Estimates, from a fitted model

Columns: ML-estimated Debye temperature θ_D [K]; ML-estimated polycrystalline bulk modulus [GPa]
Ta11Pd2S8 is 250 140
FeAlMn2 [Fm-3m, no. 225] is 450 125
Ni3Si2S2 is 390 109
CsCOP is 150 14.8
Ni0.15MnO2.85 is 430 71
BiSn2Ta5 is 220 154
In1.786Ga0.114Mo6Se6 is 200 37.0
Y6Hf2O13 is 490 155
Hf4S2C is 330 168
BCr0.1LaMo0.9O6 [P2_1/c, no. 14] is 390 94
Sr3H16As2O16 is 360 37.3
Fe0.41Ni0.59Bi2S4 [Pnma] is 210 45.2
SmHg3 is 140 64
Ga4Li5Sr [R3m, no. 160] is 340 37.7
Li2Ti2CoAs2Ir is 340 130
CPd2In [Fm-3m, no. 225] is 250 141